| formula | symmetry | system | theory | remark | result |
|---|---|---|---|---|---|
| Cu3Au(111) on TiO2(101) (rutile structure) | - | - | ML-r2SCAN+rVV10 | - | interfacial distance 2.0 Å |
| Sr2BiScO6 | P21/c | N on O's site | ML-HSE06 hybrid DFT | further charges may be stable | (0/-) CTL below the CBM 1.5 eV |
| Al$_{5}$Cr$_{2}$In$_{2}$Ag$_{2}$ | #71 | - | ML-r2SCAN meta-GGA | - | average interband ε₂ between 800 and 2500 nm 37 |
| glassy Fe$_{0.6}$B$_{0.24}$V$_{0.16}$ | - | - | ML-r2SCAN meta-GGA | a learned potential made the glass | average CN 12 |